Approximate values: calculated results with some random noise added.

For reference, the approximate HSE06 + spin-orbit coupling impurity segregation energy from the bulk for Sb for Si in plane 1 (site 5, with 1 Ti and 4 Si as neighbours) at a contact of amorphous Ti0.50Si0.50 on Si, wide sample 6 is -0.54 eV.
The approximate HSE06 hybrid DFT prediction for the E_bind for neutral defects (positive means attraction) of B incorporated on the Si sublattice next to Ti incorporated on the Hf sublattice in HfSiO4 (hafnium orthosilicate) (I4_1/amd, tetragonal) is about -0.22 eV.
In approximate HSE06 hybrid DFT, the ΔE_m ([0 0 1] direction) associated with Ti migration by the vacancy mechanism in SnO2 (P42/mnm, rutile, on Sn's site, paired with a vacancy of Sn, charge -4) is 3.10 eV.
The table lists the approximate HSE06 hybrid DFT (6+/3+) level's depth below the conduction band minimum for C incorporated on the O sublattice next to an O monovacancy in ferroelectric orthorhombic hafnia (remark: the host may rearrange around C_O–v_O(+6); C_O–v_O(+6) may not be converged) as 4.26 eV.
Density functional theory with approximate r2SCAN meta-GGA puts the grain-boundary segregation free energy ΔG_seg for Ge solute in hcp Co at 550 K at about 0.02 eV.
The table lists the approximate r²SCAN+rVV10 ideal work of separation (W_sep) for Fm-3m TiN(100) on C2/m As2Te3(001) (remark: this method failed a lab check: work of separation) as 0.71 J m⁻².
With exchange and correlation described by approximate r2SCAN meta-GGA, the average segregation energy per defect for a Σ5(310) grain boundary in molybdenum with oxygen replacing the host atom at the small-volume site is about -2.2 eV.
